Machine-learning estimates, not calculations

We ran ML-HSE on vacancy-mediated Sc diffusion on the Zr sublattice in tetragonal O2Zr (P42/nmc, #137) (charge state -5) and found that its migration barrier is 2.97 eV.
We ran estimated HSE on a vacancy of N next to interstitial Be in beta-Si3N4 (P63/m) (remark: shallow levels aren't counted) and found that its charge-state transition level (-1/-2) referenced to the VBM is 4.83 eV.
When a defect pair of interstitial Co and a Ca dopant on a Zn site in wurtzite OZn (P63mc, #186) is calculated with ML-predicted HSE, the pair binding energy for (Ca_Zn–Co_i)^{+1} from Ca_Zn^{0} + Co_i^{+1} (positive means attraction) is 0.13 eV.
We ran ML-predicted HSE on Al on In's site next to Na on Ga's site in CuAu-I ordered InGaAs2 (P-4m2) (an ordered alloy) and found that its pair binding energy for (Al_In–Na_Ga)^{0} from Al_In^{0} + Na_Ga^{0} (positive means attraction) is 0.21 eV.
We ran ML-predicted HSE on Mn on Al's site next to W on Al's site in wurtzite AlN (P63mc) and found that its pair binding energy for (Mn_Al–W_Al)^{+3} from Mn_Al^{0} + W_Al^{+3} (positive means attraction) is 0.1 eV.
We ran ML-HSE on a defect pair of interstitial Li and an Y dopant on a Ga site in zincblende AsGa and found that its pair binding energy for (Y_Ga–Li_i)^{+1} from Y_Ga^{0} + Li_i^{+1} (positive means attraction) is 0.1 eV.
When a defect pair of interstitial Li and a Sc dopant on a Zr site in zircon (O4SiZr) is calculated with ML-estimated HSE (remark: shallow levels aren't counted), the charge-state transition level (+1/0) referenced to the VBM is 0.16 eV.
We ran ML-predicted HSE on a defect pair of interstitial H and Zr at a substitutional site in α-Ge (remark: shallow levels aren't counted) and found that its charge-state transition level (+1/-1) referenced to the VBM is 0.37 eV.
We ran estimated HSE on a defect pair of a Sr dopant on an In site and a Sc dopant on a Zn site in monoclinic GaInO4Zn (P2/m, #10) (an ordered alloy) (remark: shallow levels aren't counted) and found that its charge-state transition level (+1/0) referenced to the VBM is 0.19 eV.
We ran estimated HSE on a defect pair of an Y dopant on a Ga site and a Li dopant on a Ga site in β-Ga2O3 (C2/m, #12) and found that its pair binding energy for (Li_Ga–Y_Ga)^{+1} from Li_Ga^{+1} + Y_Ga^{0} (positive means attraction) is 0.52 eV.
We ran ML-estimated HSE on a defect pair of interstitial Li and a Mg dopant on a Sn site in cassiterite (O2Sn) and found that its pair binding energy for neutral pair from neutral constituents (positive means attraction) is 2.83 eV.
When a defect pair of a Se dopant on an O site and a Hf dopant on a Si site in alpha-quartz O2Si is calculated with estimated HSE, the pair binding energy for (Hf_Si–Se_O)^{-1} from Hf_Si^{-1} + Se_O^{0} (positive means attraction) is 0.65 eV.
When a defect pair of interstitial Li and a Ta dopant on a Si site in sinoite (N2OSi2) is calculated with ML-predicted HSE, the pair binding energy for (Ta_Si–Li_i)^{-2} from Ta_Si^{-1} + Li_i^{-1} (positive means attraction) is 1.02 eV.
We ran estimated HSE on B on Si's site next to Zn on Si's site in 4H-SiC (P63mc) (remark: shallow levels aren't counted) and found that its charge-state transition level (-1/-2) under the CBM is 2.14 eV.
We ran surrogate HSE on a defect pair of a Mo dopant on an Y site and a Hf dopant on an Y site in cubic O3Y2 (Ia-3, #206) and found that its pair binding energy for (Hf_Y–Mo_Y)^{+1} from Hf_Y^{+1} + Mo_Y^{0} (positive means attraction) is 0.16 eV.
We ran ML-HSE on a defect pair of interstitial O and a Li dopant on a Ga site in zincblende GaSb (F-43m, #216) (remark: shallow levels aren't counted) and found that its charge-state transition level (0/-2) referenced to the VBM is 0.03 eV.